Estimates, from a fitted model

# ML-estimated electron effective mass m_e* [free electron masses]; ML-estimated compression modulus [GPa]; ML-estimated volume per atom [Å³]; ML-estimated Debye temperature [K]; ML-estimated room-temperature thermal conductivity [W m⁻¹ K⁻¹]
gallium oxide bromide (GaOBr): 0.324 28.9 21 230 4.62
Pb0.9657Sr0.0343Te: 0.057 41.2 33 169 1.81
Zn0.9Cd0.1Se: 0.139 63 23 262 5.2
As2MgSn: 0.081 54 27 265 5.6
SbTeBr: 0.266 22.9 32 148 1.04
Al3As4Ga4P3: 0.334 79 22 388 14.2
GeK2Te3: 0.60 14.1 37 140 0.78
CoSb2.99Te0.01 [Im-3]: 0.51 95 23 307 9.4
Ni3O21SbTl3V6: 6.4 54 14.7 317 1.82
K2Hg2Te3O12: 0.372 88 14.7 295 1.76
Mo0.04W0.96S2: 0.63 57 17.7 257 101
Sr3Al2P4: 0.67 56 25 334 2.39
CsHgSb: 0.084 20.0 39 128 0.98
HgIn2S3.99O0.01: 0.112 75 23 207 1.79